Machine-learning estimates, not calculations

Within ML-HSE06, C on O's site next to P on Si's site in sinoite (Si2N2O) is found to have a binding energy (positive if they attract) (Fermi level at the valence band's top) of -0.17 eV.
The first-neighbour pair formed by F substituting for O and substitutional Ta on the In site in bixbyite In2O3 in Ia-3 was studied in ML-predicted HSE06, where its binding energy for F_O(+1) + Ta_In(+2) → F_O–Ta_In(+3) equals -0.84 eV.
In occupying one Ga site with one Zn atom in place of a host In atom as its nearest neighbour in In0.5Ga0.5As, with In and Ga in alternate (001) planes (the real alloy is mostly random) was studied in ML-HSE06, where its binding energy in the neutral charge state equals 0.03 eV.
Within estimated HSE06, a nearest-neighbor pair of beryllium replacing a silicon atom and aluminum in place of one silicon atom in ZrSiO4 in I41/amd is found to have a fixed-charge binding energy (q = +1) of 0.97 eV.
Within surrogate HSE06, Mo at a site normally held by W and a single Al atom replacing W side by side in bulk 2H-WS2 is found to have a binding energy of the -1 complex of -0.15 eV.
The 1NN complex of the Ti-on-Al substitution with In occupying one Al site in wurtzite AlN in P63mc was studied in ML-predicted HSE06, where its energy released by the reaction In_Al(0) + Ti_Al(0) → In_Al–Ti_Al(0) equals 0.03 eV.
Within ML-HSE06, a Na atom at an interstitial site beside a Cu interstitial in monoclinic HfO2 is found to have a binding energy for all-neutral constituents of 1.43 eV.
The Y_Mo-H_i pair in molybdenite (MoS2) in P63/mmc was studied in ML-estimated HSE06, where its complex binding energy for total charge 0 equals 0.86 eV.
Within ML-predicted HSE06, Ga on C's site next to a vacancy of Si in 4H-SiC in P63mc is found to have an energy lowering upon pairing, Ga_C(+2) + v_Si(0) → Ga_C–v_Si(+2) of 3.87 eV.
A complex of substitutional As on the In sublattice and a Se_P substitution in zinc-blende InP was studied in ML-HSE06, where its binding energy of the pair in charge state +1 equals 0.59 eV.
Ca on Zr's site next to W on Zr's site in m-ZrO2 was studied in estimated HSE06, where its reaction energy gain for Ca_Zr(-2) + W_Zr(-1) → Ca_Zr–W_Zr(-3) equals -0.25 eV.
A Ni_i interstitial beside Si in place of one B atom in h-BN in P63/mmc was studied in surrogate HSE06, where its binding energy (positive if they attract) (Si_B(-1) + Ni_i(0) → Si_B–Ni_i(-1)) equals 1.44 eV.